Output of a DFT surrogate for possibly hypothetical materials (not calculations):

| formula | symmetry | case | theory | remark | result |
|---|---|---|---|---|---|
| diamond(111) with a Mo$_{3}$Si overlayer | - | - | ML-r2SCAN meta-GGA | - | interfacial energy 3.69 J/m2 |
| Al$_{2}$GeTe$_{4}$ | R$\bar{3}$m | tellurium vacancy (V$_{\mathrm{Te}}$), in the growth environment that most promotes this defect | ML-r2SCAN+rVV10 with HSE06 band edges | further charges may be stable | energy of defect formation with the Fermi level at the gap centre 1.92 eV |
| B2 TiRe(100)/wurtzite-derived Mg$_{2}$PN$_{3}$(100) contact | - | - | ML-r2SCAN+rVV10 with HSE06 band edges | this method failed a lab check | electron Schottky barrier 2.70 eV |
| OsZr/HfSiO$_{4}$ gate stack, with 7 O/nm² at the interface | - | - | ML-r2SCAN meta-GGA | a learned potential made the glass; this method failed a lab check | effective work function 4.09 eV |
| bilayer Hf5As2Te4 | - | - | ML-r2SCAN+rVV10 | this method failed a lab check | W$_{sep}$ 0.381 J/m2 |
| Ca$_{5}$P$_{2}$ | C2/c | - | ML-r2SCAN+rVV10 | - | estimated electronic band gap 0.00 eV |
| amorphous Si15Sb5S80 | - | - | ML-HSE06 hybrid DFT | a learned potential made the glass | estimated energy gap excluding band tails 3.01 eV |
| TaV$_{15}$P$_{64}$(120) surface | Pmc2$_{1}$ | - | an ML model of the study of adsorption in HSE06+D4 (starting from r2SCAN's structures) | - | H adsorption energy (HSE06+D4) -0.58 eV |
| Ga(010)–GeS monolayer interface | - | - | ML-r2SCAN+rVV10 | - | unrelaxed work of separation W$_{sep}$ 1.12 J/m2 |
| CdTe(001) with a RuO$_{2}$ overlayer | - | - | ML-r2SCAN meta-GGA | - | interfacial energy -0.07 J/m2 |
| β-(Al$_{0.375}$Ga$_{0.625}$)$_{2}$O$_{3}$/β-(Al$_{0.625}$Ga$_{0.375}$)$_{2}$O$_{3}$ heterostructure on β-Al$_{0.5}$Ga$_{1.5}$O$_{3}$($\bar{2}$01) | - | - | an ML model of a dielectric-dependent hybrid+SOC | this method failed a lab check | ΔE$_{c}$ (β-Al$_{1.25}$Ga$_{0.75}$O$_{3}$ relative to β-Al$_{0.75}$Ga$_{1.25}$O$_{3}$) 0.46 eV |
| SnRuTe(100) surface | P2$_{1}$/c | from the bulk band edges | ML-HSE06 hybrid DFT | - | IP 4.95 eV |
| CuAgHgI$_{4}$ | I$\bar{4}$m2 | - | ML-r2SCAN+rVV10 | without LO-TO splitting | highest Γ-point phonon frequency 152 cm⁻¹ |
| BiAsSe$_{3}$ | Pnma | - | ML-r2SCAN+rVV10 | - | electron band mass 0.252 mₑ |
| LaScO$_{3}$/LaAl$_{0.5}$In$_{0.5}$O$_{3}$ heterostructure on PbHf$_{0.25}$Sn$_{0.75}$O$_{3}$(001) | - | - | an ML model of a dielectric-dependent hybrid+SOC | this method failed a lab check | ΔE$_{c}$ (LaAl$_{0.5}$In$_{0.5}$O$_{3}$ relative to LaScO$_{3}$) -0.13 eV |
| Ni$_{8}$AlB$_{2}$ | C2/m | - | ML-r2SCAN meta-GGA | - | electron-phonon resistivity at 300 K 19.3 μΩ-cm |
| Ba$_{2}$La$_{2}$Se$_{5}$(010) surface | Cmcm | - | ML-r2SCAN+rVV10 | - | IP 4.67 eV |
| largely disordered W$_{3}$Nb/HfSiO$_{4}$ gate stack, with 7 O/nm² at the interface | - | - | ML-r2SCAN meta-GGA | a learned potential made the glass; this method failed a lab check | effective work function 4.60 eV |
| 2L-Cu$_{3}$S$_{2}$O$_{6}$Br$_{2}$ | - | - | ML-r2SCAN+rVV10 | this method failed a lab check | W$_{sep}$ 0.246 J/m2 |
| ZnO(10$\bar{1}$0) with a Ti$_{3}$SiC$_{2}$ overlayer | - | - | ML-r2SCAN meta-GGA | - | interfacial energy -3.10 J/m2 |
| Gd$_{2}$MgGeO$_{6}$ | P2$_{1}$/c | - | ML-r2SCAN meta-GGA | without LO-TO splitting | highest Γ-point phonon frequency 686 cm⁻¹ |
| Ca7ZrS2N4 | I-4 | at 300 K | ML-r2SCAN meta-GGA | - | monoisotopic lattice thermal conductivity 3.6 W/m·K |
| CaMgZn$_{4}$Cd$_{2}$S$_{8}$ | P$\bar{1}$ | rhodium substituting for magnesium (Rh$_{\mathrm{Mg}}$) | ML-r2SCAN+rVV10 with HSE06 band edges | further charges may be stable | (+/0) CTL above the VBM 0.99 eV |
| amorphous Ge$_{48}$Se$_{38}$Ba$_{14}$ | - | - | ML-r2SCAN with HSE06's shift | a learned potential made the glass; this method failed a lab check | estimated Tauc-plot optical bandgap 0.94 eV |